Estimates for ideal, clean interfaces

Pa(110) [I4/mmm]/In6WO12(0001) [R-3]; surrogate r2SCAN+rVV10 (remark: this method failed a lab check: work of separation); ideal work of separation: 4.18 J/m^2
Pmmn Cu3Sn(001) on Fm-3m ThP(100); surrogate r2SCAN+rVV10; ideal work of separation: 1.62 J/m^2
ScGe2(001) [Cmcm]/Mn3Ga(001) [I4/mmm]; surrogate r2SCAN+rVV10; ideal work of separation: 2.83 J/m^2
CuAu3(111) [Pm-3m]/Ir(100) [Fm-3m]; surrogate r2SCAN+rVV10; ideal work of separation: 3.57 J/m^2
BeF2(01-11) [P3121]/RbCaF3(100) [Pm-3m]; surrogate r2SCAN+rVV10; ideal work of separation: 1.25 J/m^2
Ru2B3(10-10) [P63/mmc]/CdS(110) [F-43m]; surrogate r2SCAN+rVV10 (remark: this method failed a lab check: work of separation); ideal work of separation: 1.55 J/m^2
Rh(111) [Fm-3m]/HfB2(10-11) [P6/mmm]; surrogate r2SCAN+rVV10; ideal work of separation: 4.76 J/m^2
Ba3As2O8(0001) [R-3m]/Na3As(10-10) [P63/mmc]; surrogate r2SCAN+rVV10; ideal work of separation: 0.6 J/m^2
LaRu2(100) [Fd-3m]/YI3(0001) [R-3]; surrogate r2SCAN+rVV10 (remark: this method failed a lab check: work of separation); ideal work of separation: 0.55 J/m^2
CaS(100) [Fm-3m]/CuBr(110) [F-43m]; surrogate r2SCAN+rVV10; ideal work of separation: 0.39 J/m^2
MgPSe3(0001) [R-3]/CeO2(111) [Fm-3m]; surrogate r2SCAN+rVV10; ideal work of separation: 0.6 J/m^2
LiPd(10-10) [P-6m2]/AgAlO2(10-10) [P63/mmc]; surrogate r2SCAN+rVV10 (remark: this method failed a lab check: work of separation); ideal work of separation: 1.54 J/m^2
Ti2AlN(0001) [P63/mmc]/ZrH2(101) [I4/mmm]; surrogate r2SCAN+rVV10; ideal work of separation: 3.29 J/m^2
Ti5Si3(0001) [P63/mcm]/Zr(10-11) [P63/mmc]; surrogate r2SCAN+rVV10; ideal work of separation: 3.55 J/m^2
Mn2Au(001) [I4/mmm]/YB4(001) [P4/mbm]; surrogate r2SCAN+rVV10; ideal work of separation: 3.7 J/m^2
Fe(110) [Im-3m]/CaH2(100) [Pnma]; surrogate r2SCAN+rVV10 (remark: this method failed a lab check: work of separation); ideal work of separation: 2.17 J/m^2
R-3m B6O(01-12) on Cmce Bi2TeO6(010); surrogate r2SCAN+rVV10; ideal work of separation: 3.42 J/m^2
Ta2N(11-2-1) [P-31m]/ThTe(111) [Pm-3m]; surrogate r2SCAN+rVV10; ideal work of separation: 2.33 J/m^2
Mo3Ga(111) [Pm-3n]/MoSe2(0001) [P63/mmc]; surrogate r2SCAN+rVV10 (remark: this method failed a lab check: work of separation); ideal work of separation: 1.34 J/m^2
NdScO3(100) [Pnma]/BP(110) [F-43m]; surrogate r2SCAN+rVV10; ideal work of separation: 1.65 J/m^2
MoC(10-10) [P-6m2]/TiPtGe(100) [F-43m]; surrogate r2SCAN+rVV10 (remark: this method failed a lab check: work of separation); ideal work of separation: 3.6 J/m^2
WTe2(001) [Pmn21]/Y4C5(100) [Pbam]; surrogate r2SCAN+rVV10; ideal work of separation: 1.05 J/m^2
W(100) [Im-3m]/ZnIn2Te4(100) [I-4]; surrogate r2SCAN+rVV10 (remark: this method failed a lab check: work of separation); ideal work of separation: 2.06 J/m^2
Ba2Nb5O9(001) [P4/mmm]/YB6(111) [Pm-3m]; surrogate r2SCAN+rVV10; ideal work of separation: 1.01 J/m^2
RbTmO2(0001) [R-3m]/SrCO3(001) [Pnma]; surrogate r2SCAN+rVV10; ideal work of separation: 0.52 J/m^2
Cmcm YSi(111) on P63/mmc Sr(10-10); surrogate r2SCAN+rVV10; ideal work of separation: 1.18 J/m^2
Sr(0001) [P63/mmc]/VB(010) [Cmcm]; surrogate r2SCAN+rVV10; ideal work of separation: 2.2 J/m^2
InBi(001) [P4/nmm]/V3S(110) [I-42m]; surrogate r2SCAN+rVV10; ideal work of separation: 1.06 J/m^2
LaNi2(100) [Fd-3m]/LaN(100) [Fm-3m]; surrogate r2SCAN+rVV10 (remark: this method failed a lab check: work of separation); ideal work of separation: 1.96 J/m^2
LaRhO3(001) [Pnma]/K2Te(110) [Fm-3m]; surrogate r2SCAN+rVV10; ideal work of separation: 0.92 J/m^2
Y3Ge4(001) [Cmcm]/Pd3Te2(110) [Cmcm]; surrogate r2SCAN+rVV10; ideal work of separation: 2.15 J/m^2
Cr(110)/Al-terminated Ti2AlN(0001) (211 MAX type); surrogate r2SCAN+rVV10 (remark: this method has passed no lab check, and failed one on pairs that react); ideal work of separation: 3.74 J/m^2